Properties predicted by machine learning for known or invented materials:

## CrIn4Pd2 (Immm, orthorhombic)
ML-DFT-r2SCAN results
Fermi-surface rms average of vF: 6.4 ×10⁵ m/s

## AsNiTa4 (P4/mcc, tetragonal)
ML-DFT-r2SCAN results
Fermi-surface rms average of vF: 3.0 ×10⁵ m/s

## Fe4P4Sn5 (I4/m, tetragonal)
ML-DFT-r2SCAN results
Fermi-surface rms average of vF: 3.0 ×10⁵ m/s

## Al31NiPt9RuSr6 (Cmcm, orthorhombic)
ML-DFT-r2SCAN results
Fermi-surface rms average of vF: 5.3 ×10⁵ m/s

## N3Sc2Sr (Immm, orthorhombic)
ML-DFT-r2SCAN results
Fermi-surface rms average of vF: 3.0 ×10⁵ m/s

## Ga4Ir2La3 (C2/m, monoclinic)
ML-DFT-r2SCAN results
Fermi-surface rms average of vF: 3.4 ×10⁵ m/s

## BMo2Ru6 (Fm-3m, cubic)
ML-DFT-r2SCAN results
Fermi-surface rms average of vF: 5.2 ×10⁵ m/s

## HgPtSr2Zn6 (C2/m, monoclinic)
ML-DFT-r2SCAN results
Fermi-surface rms average of vF: 5.3 ×10⁵ m/s

## AuRbTe (P6_3/mmc, hexagonal)
ML-r2SCAN+rVV10 results
Fermi-surface rms average of vF: 4.0 ×10⁵ m/s

## Mn3CuN (Pm-3m)
ML-DFT-r2SCAN results
Fermi-surface rms average of vF: 4.0 ×10⁵ m/s

## GaGePt5 (P4/mmm, tetragonal)
ML-DFT-r2SCAN results
Fermi-surface rms average of vF: 4.9 ×10⁵ m/s

## ScCu4Zn (F-43m)
ML-DFT-r2SCAN results
Fermi-surface rms average of vF: 5.0 ×10⁵ m/s

## Hf4Co3Ru (R-3m)
ML-DFT-r2SCAN results
Fermi-surface rms average of vF: 4.9 ×10⁵ m/s

## Y5La3Se8 (R-3m)
ML-r2SCAN+rVV10 results
Fermi-surface rms average of vF: 7.1 ×10⁵ m/s

## GeLa6S3Sb2 (C2/m, monoclinic)
ML-r2SCAN+rVV10 results
Fermi-surface rms average of vF: 5.9 ×10⁵ m/s

## Mg3MnPd3Pt2 (P-62m, hexagonal)
ML-DFT-r2SCAN results
Fermi-surface rms average of vF: 6.2 ×10⁵ m/s

## Al4Ca2VZn3 (P-4m2, tetragonal)
ML-DFT-r2SCAN results
Fermi-surface rms average of vF: 4.5 ×10⁵ m/s

## In5PdY (P4/mmm, tetragonal)
ML-DFT-r2SCAN results
Fermi-surface rms average of vF: 9 ×10⁵ m/s

## Ga2Mg9Sr3 (Immm, orthorhombic)
ML-DFT-r2SCAN results
Fermi-surface rms average of vF: 5.2 ×10⁵ m/s

## Zn3Ag3Sn6Pd2Au (Cmmm)
ML-DFT-r2SCAN results
Fermi-surface rms average of vF: 8 ×10⁵ m/s

## Al5Cu5Pd2Y2 (P4/mmm, tetragonal)
ML-DFT-r2SCAN results
Fermi-surface rms average of vF: 6.4 ×10⁵ m/s

## Co2MgSnZr4 (C2, monoclinic)
ML-DFT-r2SCAN results
Fermi-surface rms average of vF: 1.8 ×10⁵ m/s

## ordered CaZn2CuSn0.875Ge0.125 (Pc, monoclinic)
ML-DFT-r2SCAN results
Fermi-surface rms average of vF: 5.9 ×10⁵ m/s

## C2HgInTi4 (P-6m2, hexagonal)
ML-DFT-r2SCAN results
Fermi-surface rms average of vF: 4.3 ×10⁵ m/s

## Al2Ca3Y3Zn (P-62m, hexagonal)
ML-DFT-r2SCAN results
Fermi-surface rms average of vF: 3.0 ×10⁵ m/s

## AuCaMg4 (Pmma, orthorhombic)
ML-DFT-r2SCAN results
Fermi-surface rms average of vF: 6.8 ×10⁵ m/s

## Ba6BiN3Ni3Sb2 (P6_3mc, hexagonal)
ML-r2SCAN+rVV10 results
Fermi-surface rms average of vF: 3.3 ×10⁵ m/s

## ScHf (Pmmn)
ML-DFT-r2SCAN results
Fermi-surface rms average of vF: 2.7 ×10⁵ m/s

## Mg10Pd15Sb3Sn2 (Pmn2_1, orthorhombic)
ML-DFT-r2SCAN results
Fermi-surface rms average of vF: 5.9 ×10⁵ m/s

## Y3Mg3Li2Ag (P-62m)
ML-DFT-r2SCAN results
Fermi-surface rms average of vF: 3.5 ×10⁵ m/s

## AuCTi3 (C2/m, monoclinic)
ML-DFT-r2SCAN results
Fermi-surface rms average of vF: 2.2 ×10⁵ m/s

## N2TiW (P4/mmm, tetragonal)
ML-DFT-r2SCAN results
Fermi-surface rms average of vF: 8 ×10⁵ m/s